Machine-learning estimates, not calculations

Crystal  Theory  Ideal work of separation [J/m2]
P63mc CdSe(0001)B on R-3m RbLaS2(0001)  ML-estimated r2SCAN+rVV10  0.6
hexagonal Zr5Si3(10-11)/orthorhombic NiGe(101) junction  ML-estimated r2SCAN+rVV10  3.37